According to ML-r²SCAN+rVV10 with HSE06 band edges, rhombohedral AgScO$_{2}$(0001) with a trigonal Rb$_{2}$PtC$_{2}$(11-20) overlayer has a valence band offset E$_{v}$(Rb$_{2}$PtC$_{2}$) − E$_{v}$(AgScO$_{2}$) of 1.53 eV. According to ML-r²SCAN+rVV10 with HSE06 band edges, α-Mg$_{3}$Sb$_{2}$(0001) with an orthorhombic Pb$_{3}$O$_{4}$(100) overlayer has a valence band offset E$_{v}$(Pb$_{3}$O$_{4}$) − E$_{v}$(Mg$_{3}$Sb$_{2}$) of -1.65 eV.